Properties predicted by machine learning for real and hypothetical materials:

compound  space group  functional  separation between the lowest conduction band and the next one of the same spin [eV]
monoclinic C4H5GdN2O7S  P21/c  ML-r²SCAN+rVV10  0.0
orthorhombic Mn2GeO6  P21212  ML-r²SCAN+U  0.1
BaGdCuSe2O  Cmcm  ML-r²SCAN+rVV10  0.3
Sr8La3Mn3O21  Cmc21  ML-r2SCAN  0.0
triclinic KRb3Na2CeUBr12  P-1  ML-r²SCAN+U+rVV10  0.0
triclinic CsTh2Cu3AsP2O12  P1  ML-r2SCAN  0.9
Sc2Mo3O12  C2/c  ML-r2SCAN  0.0
tetragonal LaTaVO6  P42nm  ML-r²SCAN+U  0.0
triclinic Y8Sc7MoO24  P-1  ML-r2SCAN  0.1
cubic K2NpNbO6  Fm-3m  ML-r2SCAN  0.0
monoclinic gadolinium hafnate  P21/c  ML-r2SCAN  0.0
rhombohedral Na3MnPt3S8  R-3m  ML-r2SCAN  0.3
trigonal CsNp(PO4)2  P-3  ML-r2SCAN  0.1
trigonal TlSrUAc6  P-31c  ML-r²SCAN+U  0.1
MgInVS4  Imma  ML-r2SCAN  0.0
monoclinic CoAl2Br8  C2/m  ML-r²SCAN+U+rVV10  0.5